{"formula": "V3BrCl2F6", "sg": "C2/m, No. 12", "xc": "ML-r2SCAN+U", "E_f [eV/atom]": -2.52}